scheelite-type SrZnF4(001) on top of cubic antiperovskite Sr3BiN(110) | ML-r2SCAN+rVV10 with HSE06 band edges | ΔEv (SrZnF4 relative to Sr3BiN): -6.76 eV
monoclinic PbTi3O7(001) on top of cubic CaS(100) | ML-r2SCAN+rVV10 with HSE06 band edges | ΔEv (PbTi3O7 relative to CaS): -0.93 eV
cubic InSb(100) on top of tetragonal MgF2(101) | ML-r2SCAN+rVV10 with HSE06 band edges | ΔEv (InSb relative to MgF2): 6.39 eV
ε-ZnO2H2(001) on top of cubic Rb2SnCl6(100) | ML-r2SCAN+rVV10 with HSE06 band edges | ΔEv (ZnO2H2 relative to Rb2SnCl6): 0.09 eV
tetragonal MnF2(110) on top of tetragonal CuInSe2(101) | ML-r2SCAN+rVV10 with HSE06 band edges | ΔEv (MnF2 relative to CuInSe2): -1.88 eV
orthorhombic Ca2Ge(001) on top of tetragonal TeO2(110) | ML-r2SCAN+rVV10 with HSE06 band edges | ΔEv (Ca2Ge relative to TeO2): 2.77 eV
P21 Te2O5(001) on P42/mnm MnO2(101) | ML-r2SCAN+rVV10 with HSE06 band edges | ΔEv (Te2O5 relative to MnO2): -0.63 eV
trigonal ZrSe2(0001) on top of cubic Si(100) | ML-r2SCAN+rVV10 with HSE06 band edges | ΔEv (ZrSe2 relative to Si): 0.04 eV
cubic KMgF3(100) on top of tetragonal CuInS2(110) | ML-r2SCAN+rVV10 with HSE06 band edges | ΔEv (KMgF3 relative to CuInS2): -4.47 eV
cubic GaP(100) on top of rhombohedral Sr3P2O8(01-15), fit 2 | ML-r2SCAN+rVV10 with HSE06 band edges | ΔEv (GaP relative to Sr3P2O8): 3.79 eV
trigonal HfSe2(0001) on top of cubic Rb2PtCl6(100) | ML-r2SCAN+rVV10 with HSE06 band edges | ΔEv (HfSe2 relative to Rb2PtCl6): 0.63 eV
tetragonal ZnF2(100) on top of hexagonal WS2(0001) | ML-r2SCAN+rVV10 with HSE06 band edges | ΔEv (ZnF2 relative to WS2): -4.70 eV
P2/c InNbO4(010) on Fm-3m PbSe(100) | ML-r2SCAN+rVV10 with HSE06 band edges | ΔEv (InNbO4 relative to PbSe): -3.06 eV
R-3 MgPSe3(0001) on Pm-3m BaSnO3(110) | ML-r2SCAN+rVV10 with HSE06 band edges | ΔEv (MgPSe3 relative to BaSnO3): 1.05 eV
cubic ZnTe(110) on top of tetragonal SnO2(100) | ML-r2SCAN+rVV10 with HSE06 band edges | ΔEv (ZnTe relative to SnO2): 3.02 eV
monoclinic As2Te3(100) on top of SnSe(100) (Pnma) | ML-r2SCAN+rVV10 with HSE06 band edges | ΔEv (As2Te3 relative to SnSe): -0.19 eV